Surrogate-model predictions

The Si_Hf-W_Hf complex in HfO2 [Pca21] was studied in ML-HSE06, where its binding energy (attraction positive) for Si_Hf(0) + W_Hf(-1) → Si_Hf–W_Hf(-1) equals 0.17 eV.